Surrogate-model predictions for known or invented materials

| Crystal | Space group | System | Theory | Remark | Transition level above valence band (+1/0) [eV] |
|---|---|---|---|---|---|
| RbCl4F | C2/c | F on Rb's site | ML-r²SCAN+rVV10 with HSE06 band edges | further charges may be stable | 0.85 |